## Ge$_{18}$La$_{6}$Mg$_{10}$Ni$_{3}$ (space group C2/m)
ML-DFT (r2SCAN) results
largest atomic moment: 0.25 μB